# Properties predicted by machine learning for possibly hypothetical materials (not first-principles results)

| Formula | Symmetry | Theory | Formation energy [eV/atom] |
|---|---|---|---|
| Ti3BeP2 | Pnma | ML-HSE06 hybrid DFT | -1.08 |